formula, space group, method, vibrational free energy at 200 K [meV/atom]
CdCr₂O₄ (cadmium chromite), "Fd3̄m, No. 227", ML-r2SCAN+U, 63.3
Mg2Sb2O7, Fd-3m, ML-r2SCAN, 64.0
MgCu₄Pb, "F4̄3m, No. 216", ML-r2SCAN, -1.2
K₃NaAl₃P₅O₁₉, "R3m, No. 160", ML-r2SCAN, 82.5
Sr₂Si (distrontium silicide), "Pnma, No. 62", ML-r2SCAN, -8.2
Mn₂Ni₃O₈, "C2/m, No. 12", ML-r2SCAN+U, 70.9
Mn₃V₄SO₁₆, "P1̄, No. 2", ML-r2SCAN+U, 68.3
LiCo2P5O15, Pc, ML-r2SCAN+U, 88.2